Estimates for ideal, clean interfaces

LaRh$_2$(100)/InSbS$_3$(001) interface by ML-estimated r2SCAN+rVV10 (remark: this method failed a lab check: work of separation) => separation work 2.13 J m-2
Rh(001)/M′-fergusonite-structured YTaO$_4$($\bar{1}$11) by ML-estimated r2SCAN+rVV10 (remark: this method failed a lab check: a work of adhesion's change between two substrates) => ideal work of separation (W$_{sep}$) 1.39 J m-2
Cu$_2$ZnSnSe$_4$(001)/AgCuS(010) interface by ML-estimated r2SCAN+rVV10 => separation work 0.72 J m-2
Cmc21 MoP2(010) on Fm-3m TaN(100) by ML-estimated r2SCAN+rVV10 => separation work 1.9 J m-2
Pnma YF3(111) on R-3m KNdS2(10-11) by ML-estimated r2SCAN+rVV10 => separation work 0.89 J m-2
NdRhO$_3$(100)/HfO$_2$(010) [Pbca] interface by ML-estimated r2SCAN+rVV10 => separation work 2.35 J m-2
P-3m1 Ti2O(0001) on Pnma SrCaGe(100) by ML-estimated r2SCAN+rVV10 (remark: this method failed a lab check: work of separation) => separation work 1.33 J m-2
MnIr(101)/IrGe$_4$(0001) interface by ML-estimated r2SCAN+rVV10 => separation work 3.02 J m-2
Au(111)/rutile-structured MgF$_2$(100) by ML-estimated r2SCAN+rVV10 (remark: this method failed a lab check: a work of adhesion's change between two substrates) => ideal work of separation (W$_{sep}$) 0.36 J m-2
HfN(100)/TaB$_2$(10$\bar{1}$2) interface by ML-estimated r2SCAN+rVV10 => separation work 4.15 J m-2
P63/mmc Ti(0001) on Pnma GeSe(001) by ML-estimated r2SCAN+rVV10 (remark: this method failed a lab check: work of separation) => separation work 3.12 J m-2
ZrS(001)/ZrB$_{12}$(100) interface by ML-estimated r2SCAN+rVV10 => separation work 2.1 J m-2
Cu$_3$Al(021)/InOF(100) interface by ML-estimated r2SCAN+rVV10 (remark: this method failed a lab check: work of separation) => separation work 2.16 J m-2
Pm-3m TmTl(110) on I4/mmm Y2BiO2(103) by ML-estimated r2SCAN+rVV10 => separation work 1.48 J m-2
RuO$_2$(100)/HfS$_2$(0001) interface by ML-estimated r2SCAN+rVV10 (remark: this method failed a lab check: work of separation) => separation work 0.33 J m-2
Sr(111)/CrB-structured YSi(010) by ML-estimated r2SCAN+rVV10 (remark: this method has passed no lab check, and failed one on pairs that react) => ideal work of separation (W$_{sep}$) 1.15 J m-2